Q: What does ML-r²SCAN and r²SCAN+rVV10 give for Ag<sub>2</sub>GaSbS<sub>4</sub> (Pmn2<sub>1</sub>)?
A: The static ε<sub>r</sub> is 14.3.

Q: What does ML-HSE06+D3 give for PtSbSe<sub>2</sub>F (P2<sub>1</sub>/m)?
A: The static ε<sub>r</sub> is 24.0.

Q: What does ML-HSE06 give for Al<sub>4</sub>Mo<sub>2</sub>O<sub>9</sub> (C2/m)?
A: The static ε<sub>r</sub> is 8.7.

Q: What does ML-r2SCAN give for CaSn<sub>2</sub>O<sub>3</sub> (C2)?
A: The static ε<sub>r</sub> is 11.9.

Task: estimate the ML-r²SCAN and r²SCAN+rVV10 result for AgH10C10P2O2I (C2).
Answer: static ε<sub>r</sub> 4.31

Task: estimate the ML-r2SCAN result for LuLiF<sub>4</sub> (P4/mmm).
Answer: static ε<sub>r</sub> 8.2

Q: What does ML-r²SCAN and r²SCAN+rVV10 give for As<sub>2</sub>O<sub>2</sub>S (R-3m)?
A: The static ε<sub>r</sub> is 17.7.

Q: What does ML-r2SCAN give for DyMgSbO (P4/nmm)?
A: The static ε<sub>r</sub> is 23.1.

Task: estimate the ML-r2SCAN result for Ra3SrCa2O6 (C2/m).
Answer: static ε<sub>r</sub> 32.2

Q: What does ML-r²SCAN and r²SCAN+rVV10 give for LaMg3As3 (R-3)?
A: The static ε<sub>r</sub> is 16.6.

Task: estimate the ML-r2SCAN result for NaRaP<sub>3</sub>O<sub>6</sub>N<sub>3</sub>H<sub>3</sub> (C2/m).
Answer: static ε<sub>r</sub> 7.0

Task: estimate the ML-r²SCAN+U and HSE06 result for Co<sub>3</sub>Ni<sub>2</sub>C<sub>5</sub>O<sub>15</sub> (P-1).
Answer: static ε<sub>r</sub> 7.1

Q: What does ML-r²SCAN+U, with HSE06's ε∞ give for NaCu<sub>2</sub>Mo<sub>3</sub>O<sub>12</sub> (P-1)?
A: The static ε<sub>r</sub> is 10.5.

Q: What does ML-r2SCAN give for BaCaPdO<sub>3</sub> (C2/m)?
A: The static ε<sub>r</sub> is 16.1.

Task: estimate the ML-r²SCAN and r²SCAN+rVV10 result for CsSnCl<sub>3</sub> (P2<sub>1</sub>/c).
Answer: static ε<sub>r</sub> 9.0

Q: What does ML-r²SCANh give for Ca<sub>4</sub>SnAs<sub>4</sub> (P2<sub>1</sub>2<sub>1</sub>2<sub>1</sub>)?
A: The static ε<sub>r</sub> is 17.3.

Task: estimate the ML-r²SCAN+rVV10 and HSE06 result for KNdZnTe3 (Cmcm).
Answer: static ε<sub>r</sub> 12.4

Task: estimate the ML-r²SCAN+U and HSE06 result for Ca2Ga2O7 (P-1).
Answer: static ε<sub>r</sub> 9.3

Task: estimate the ML-r²SCAN+U, with HSE06's ε∞ result for MoO(AsO<sub>4</sub>) (P2<sub>1</sub>/m).
Answer: static ε<sub>r</sub> 9.4

Q: What does ML-r²SCAN and r²SCAN+rVV10 give for NaAlRe<sub>2</sub>SnTe<sub>2</sub>S<sub>6</sub> (I-4)?
A: The static ε<sub>r</sub> is 13.0.

Q: What does ML-r2SCAN give for RbSc(SeO4)2 (I-4)?
A: The static ε<sub>r</sub> is 12.9.

Q: What does ML-r2SCAN give for Ca<sub>2</sub>Nb<sub>2</sub>Se<sub>7</sub> (C2/m)?
A: The static ε<sub>r</sub> is 13.0.

Q: What does ML-r²SCAN and PBEsol give for La2OSe2 (Pnma)?
A: The static ε<sub>r</sub> is 18.5.

Q: What does ML-r2SCAN give for CoTiAs2O6 (P3m1)?
A: The static ε<sub>r</sub> is 14.1.